Estimates for ideal, clean interfaces

Compound & Functional & Remark & Work of separation [J m⁻²] \\
\hline
P63/mmc Tl (0001) on R-3c AlF3 (0001) & ML-predicted r2SCAN+rVV10 & this method failed a lab check: work of separation & 0.33 \\
Fd-3m HfW2(100) on P41212 MgAs4(100) & ML-predicted r2SCAN+rVV10 & this method failed a lab check: work of separation & 3.71 \\